Values estimated by a neural network for known or invented materials:

## FrNp<sub>3</sub>W<sub>5</sub>O<sub>21</sub> (francium neptunium tungsten oxide) (P1, #1)
ML-r2SCAN+U shifted to the HSE06 gap results
static refractive index n(0): 2.15

## Sr<sub>2</sub>GeTe<sub>2</sub>Se<sub>2</sub> (Cm, #8)
ML-r2SCAN shifted to the HSE06 gap results
static refractive index n(0): 2.64

## CaSO<sub>3</sub> (P2<sub>1</sub>/c, #14)
ML-r2SCAN shifted to the HSE06 gap results
static refractive index n(0): 1.73

## Bi<sub>4</sub>SnTe<sub>7</sub> (bismuth tin telluride) (P-3m1, #164)
ML-r2SCAN+rVV10 shifted to the HSE06 gap results
static refractive index n(0): 5.30

## PbAs<sub>2</sub>Se<sub>4</sub> (P2<sub>1</sub>/c, #14)
ML-r2SCAN shifted to the HSE06 gap results
static refractive index n(0): 3.29

## (NH<sub>4</sub>)<sub>2</sub>CaO(P<sub>2</sub>O<sub>7</sub>) (P4bm, #100)
ML-r2SCAN+U+rVV10 shifted to the HSE06 gap results
static refractive index n(0): 1.582

## C14H14BrNSe3 (P-1)
ML-r2SCAN+rVV10 shifted to the HSE06 gap results
static refractive index n(0): 1.99

## LiBiBr4 (P2/m)
ML-r2SCAN+rVV10 shifted to the HSE06 gap results
static refractive index n(0): 2.18

## ordered Cd<sub>0.25</sub>Hg<sub>0.75</sub>Te<sub>0.5</sub>Se<sub>0.5</sub>S<sub>3</sub> (Pbcm, #57)
ML-r2SCAN shifted to the HSE06 gap results
static refractive index n(0): 2.67

## Na<sub>2</sub>LiAlSb<sub>2</sub> (sodium lithium aluminum antimonide) (Cmce, #64)
ML-r2SCAN shifted to the HSE06 gap results
static refractive index n(0): 2.99

## Fr2RbTlCl6 (Fm-3m)
ML-r2SCAN+rVV10 shifted to the HSE06 gap results
static refractive index n(0): 1.71

## Er<sub>2</sub>S<sub>2</sub>Te (P-3m1, #164)
ML-r2SCAN shifted to the HSE06 gap results
static refractive index n(0): 2.63

## LiSr<sub>3</sub>RhO<sub>6</sub> (lithium strontium rhodium oxide) (Cm, #8)
ML-r2SCAN shifted to the HSE06 gap results
static refractive index n(0): 2.43

## Y<sub>2</sub>S<sub>3</sub> (yttrium sulfide) (P-1, #2)
ML-r2SCAN shifted to the HSE06 gap results
static refractive index n(0): 2.35

## Rb2BaO2 (P-3m1)
ML-r2SCAN+rVV10 shifted to the HSE06 gap results
static refractive index n(0): 1.85

## BaC<sub>2</sub>Ta<sub>2</sub>O<sub>9</sub> (I4/mmm, #139)
ML-r2SCAN shifted to the HSE06 gap+SOC results
static refractive index n(0): 1.94

## Li<sub>3</sub>AlMo<sub>2</sub>O<sub>6</sub>(SbO<sub>4</sub>)<sub>2</sub> (P-1, #2)
ML-r2SCAN shifted to the HSE06 gap results
static refractive index n(0): 1.95

## LiCuSe (lithium copper selenide) (Cmcm, #63)
ML-r2SCAN shifted to the HSE06 gap results
static refractive index n(0): 2.52

## Na<sub>4</sub>NiN<sub>3</sub> (sodium nickel nitride) (C2/c, #15)
ML-r2SCAN shifted to the HSE06 gap results
static refractive index n(0): 2.23

## Ag<sub>2</sub>PbSnCl<sub>6</sub> (silver lead tin chloride) (R3, #146)
ML-r2SCAN+rVV10 shifted to the HSE06 gap results
static refractive index n(0): 2.05

## BaAmF<sub>5</sub> (barium americium fluoride) (P4/mmm, #123)
ML-r2SCAN shifted to the HSE06 gap results
static refractive index n(0): 1.571

## PbHgI<sub>2</sub>Br<sub>2</sub> (C2/m, #12)
ML-r2SCAN shifted to the HSE06 gap+SOC results
static refractive index n(0): 2.33

## LaSc<sub>3</sub>Cu<sub>4</sub>Pb<sub>4</sub>Se<sub>12</sub> (Pnma, #62)
ML-r2SCAN shifted to the HSE06 gap results
static refractive index n(0): 3.26

## Na<sub>4</sub>Li<sub>3</sub>FeO<sub>8</sub> (sodium lithium iron oxide) (P-1, #2)
ML-r2SCAN+U shifted to the HSE06 gap results
static refractive index n(0): 1.98

## RbSrB5O9 (P21/c)
ML-r2SCAN shifted to the HSE06 gap results
static refractive index n(0): 1.572

## CsTmP<sub>2</sub>O<sub>7</sub> (Pm-3m, #221)
ML-r2SCAN shifted to the HSE06 gap results
static refractive index n(0): 1.62

## Na<sub>2</sub>Hg<sub>5</sub>I<sub>4</sub>Br<sub>8</sub> (Cmcm, #63)
ML-r2SCAN+rVV10 shifted to the HSE06 gap results
static refractive index n(0): 2.08

## La15I18N5Cl12 (Pbca)
ML-r2SCAN+rVV10 shifted to the HSE06 gap results
static refractive index n(0): 2.18

## C<sub>7</sub>H<sub>6</sub>O<sub>4</sub> (P2<sub>1</sub>/c, #14)
ML-r2SCAN+rVV10 shifted to the HSE06 gap results
static refractive index n(0): 1.74

## YIrO<sub>3</sub> (yttrium iridium oxide) (Pnma, #62)
ML-r2SCAN shifted to the HSE06 gap results
static refractive index n(0): 2.53

## KTl<sub>3</sub>Be<sub>2</sub>Cl<sub>8</sub> (potassium thallium beryllium chloride) (P-3m1, #164)
ML-r2SCAN+rVV10 shifted to the HSE06 gap results
static refractive index n(0): 1.84

## Cs<sub>2</sub>MgSnO<sub>4</sub> (cesium magnesium tin oxide) (I-4, #82)
ML-r2SCAN shifted to the HSE06 gap results
static refractive index n(0): 1.75